Estimated by a model fitted to DFT

Compound	Theory	Remark	Work of separation [J/m²]
Cmcm NbB(001) on C2/m SrBi2O4(100)	ML-r2SCAN+rVV10	this method failed a lab check: work of separation	1.03
orthorhombic ZrPtGe(100) with a fluorite-type PtIn₂(111) overlayer	ML-r2SCAN+rVV10	-	2.59
NaCl-type LiI(110) with a rhombohedral Al₄C₃(0001) overlayer	ML-r2SCAN+rVV10	-	0.29
cubic RbI(100) with a tetragonal CoPt(100) overlayer	ML-r2SCAN+rVV10	this method failed a lab check: work of separation	0.65